Surrogate-model predictions

NaHoS2(10-14)/LiOH(001) stack by surrogate r2SCAN+rVV10 => work of separation per unit area 0.4 J m⁻²